# Properties predicted by machine learning for known or invented materials (not simulated directly)

Calculations on LaZr2Ir2Pd3Pt21 (P3m1) with ML-r²SCAN yield a Drude plasma energy ħΩ_p of 3.33 eV.

Calculations on a Si0.15625Ge0.71875Sn0.125/Ge0.5Si0.5 heterostructure, strained to Ge (110) with ML-HSE06 with spin–orbit coupling (remark: this method failed a lab check) yield a band offset VBM(first layer) − VBM(second layer) of 0.44 eV.

With ML-r²SCAN, we obtain for the (001) surface plane of BaSrSi2 (Amm2) a workfunction of 1.96 eV.

Calculations on neutral V_Te in Rb2Na3Ga5Te10 (P-1) (in the tellurium-rich limit) with ML-r2SCAN+rVV10 yield an E_form of 1.64 eV.